ML estimates for materials that may not exist (not simulated directly):

When a neutral P vacancy in GaP [F-43m] (P-rich) is calculated with ML-r²SCAN+rVV10, the formation enthalpy is 4.24 eV.